Task: estimate the ML-r²SCAN with HSE06 band edges result for chlorine replacing oxygen in hexagonal NiAlO2 (P6_3/mmc) (Δμ at the growth limit of lowest defect ΔH_f) (remark: further charges may be stable).
Answer: midgap formation energy 3.95 eV

Q: What does ML-r²SCAN+rVV10 with HSE06 band edges give for a silicon-on-tin antisite in tetragonal Hg2SnSiAs4 (I-4) (Δμ at the growth limit of lowest defect ΔH_f) (remark: further charges may be stable)?
A: The midgap formation energy is 0.10 eV.